Machine-learning estimates, not calculations

P63/mmc PdTe(10-10) on F-43m LiAlGe(110) by estimated r2SCAN+rVV10 (remark: this method failed a lab check: work of separation) → ideal work of separation 1.3 J/m²
Pnma ZrGe(110)/Pca21 CoAsS(010) by estimated r2SCAN+rVV10 (remark: this method failed a lab check: work of separation) → ideal work of separation 1.9 J/m²
F-43m ZnSe(100)/C2/c Ba2ZnO3(001) by estimated r2SCAN+rVV10 → ideal work of separation 1.1 J/m²
P63/mmc Re(10-10)/P63/mmc SrAgP(10-14) by estimated r2SCAN+rVV10 (remark: this method failed a lab check: work of separation) → ideal work of separation 2.4 J/m²
P4/mmm MnAl(001)/P4/nmm SrTiN2(001) by estimated r2SCAN+rVV10 (remark: this method failed a lab check: work of separation) → ideal work of separation 1.7 J/m²
Pm-3m YbHg(110)/P-43m Cu3VS4(110) by estimated r2SCAN+rVV10 (remark: this method failed a lab check: work of separation) → ideal work of separation 1.8 J/m²
Pm-3m HoHg(110)/F-43m NbRuSb(110) by estimated r2SCAN+rVV10 (remark: this method failed a lab check: work of separation) → ideal work of separation 2.7 J/m²
P4/mmm CoPt(101) on P63/mmc Zr(0001) by estimated r2SCAN+rVV10 → ideal work of separation 4.9 J/m²
Fd-3m YIr2(110)/F-43m InAs(110) by estimated r2SCAN+rVV10 (remark: this method failed a lab check: work of separation) → ideal work of separation 2.4 J/m²
R-3m BaTiF6(01-12) on Fm-3m TmN(100) by estimated r2SCAN+rVV10 → ideal work of separation 0.7 J/m²
Fm-3m LaSb(100)/I4/mcm TiSb2(110) by estimated r2SCAN+rVV10 → ideal work of separation 1.1 J/m²
P63/mmc V2AlC(0001)/I41/amd Sn(110) by estimated r2SCAN+rVV10 → ideal work of separation 3.1 J/m²
I4/mcm Ta2Ni(101)/Fm-3m Pb(100) by estimated r2SCAN+rVV10 → ideal work of separation 2.6 J/m²
Cmcm NiB(110)/P21/c Ba3As14(010) by estimated r2SCAN+rVV10 (remark: this method failed a lab check: work of separation) → ideal work of separation 1.3 J/m²
P-3m1 SiTe2(01-11) on Cmc21 Rb2S3(010) by estimated r2SCAN+rVV10 (remark: this method failed a lab check: work of separation) → ideal work of separation 0.3 J/m²
R-3m PdCoO2(0001)/I-4 Ti3Ge(101) by estimated r2SCAN+rVV10 → ideal work of separation 5.5 J/m²
P63/mcm Sc5Ge3(0001)/I4/mmm La2O2Te(101) by estimated r2SCAN+rVV10 (remark: this method failed a lab check: work of separation) → ideal work of separation 1.5 J/m²
Pm-3m CuAu3(111)/P63/mmc Hf(0001) by estimated r2SCAN+rVV10 → ideal work of separation 4 J/m²
P63/mmc Ho(0001)/P-3m1 Li2CeP2(0001) by estimated r2SCAN+rVV10 (remark: this method failed a lab check: work of separation) → ideal work of separation 1.7 J/m²
I-4 Ni3P(101)/Fm-3m PrH2(110) by estimated r2SCAN+rVV10 → ideal work of separation 2.4 J/m²
R-3m Ca2PI(0001)/P-3m1 ZrS2(0001) by estimated r2SCAN+rVV10 → ideal work of separation 0.1 J/m²
P6/mmm YB2(11-20) on C2/m As2Te3(001) by estimated r2SCAN+rVV10 (remark: this method failed a lab check: work of separation) → ideal work of separation 2.1 J/m²
Pnma Ni2Ge(100)/Fdd2 Au2O3(010) by estimated r2SCAN+rVV10 (remark: this method failed a lab check: work of separation) → ideal work of separation 2.6 J/m²
Pm-3m CoGa(110)/Fm-3m ThP(100) by estimated r2SCAN+rVV10 → ideal work of separation 2.2 J/m²